Estimates from a network trained on simulations (not calculations).

(001)-oriented Ac₂BaSiSe₂ surface (Pmma) by ML-r2SCAN+rVV10 -> surface energy σ 0.48 J m⁻²
Ti2NbAl (Cmcm) by ML-r2SCAN meta-GGA -> plasma frequency ωp 2.74 eV
spinel-type magnesium aluminate (001) with a tantalum (110) overlayer by ML-r2SCAN+rVV10 (remark: this method failed a lab check) -> ideal work of separation (W_sep) 1.00 J m⁻²
silver niobate (R3c), Cᵢ center by ML-HSE06 hybrid DFT (remark: further charges may be stable) -> charge-state transition level (+/0) referenced to the VBM 2.67 eV
W₂TbAgO₈ (I4̄) by ML-DD-r2SCANH (remark: 4f levels left out) -> estimated VBM–CBM gap 4.80 eV
Pd₃Pb/indium phosphide (110) metal-semiconductor junction by ML-r2SCAN with HSE06 band edges (remark: this method failed a lab check) -> Schottky barrier to the conduction band 0.40 eV
monoclinic indium niobate (110) with a hexagonal Mo₂GaC (0001) overlayer by ML-r2SCAN+rVV10 with HSE06 band edges (remark: this method failed a lab check) -> Schottky barrier to the conduction band 1.04 eV
amorphous 72.4TeO₂·13.2Nb₂O₅·12.6TiO₂·1.7Ta₂O₅ by ML-r2SCAN+rVV10 (remark: a learned potential made the glass) -> density ρ 5.23 g/cm³
FePdSe₂ (P4̄m2) by ML-HSEsol -> formation enthalpy -0.33 eV per atom
NbLaNaKO₅ (P4/nmm), Liᵢ center, at the defect's most favorable μ limit by ML-r2SCAN with HSE06 band edges (remark: further charges may be stable) -> defect formation energy at mid-gap -0.68 eV
zirconium (0001)–monolayer WSSe (Se side down) interface by ML-r2SCAN+rVV10 with HSE06 band edges (remark: this method failed a lab check) -> Schottky barrier to the conduction band 0.73 eV
(112)-oriented Mn₉PN₂ surface (I4̄m2) by ML-GGA-PBEsol -> surface energy σ 2.27 J m⁻²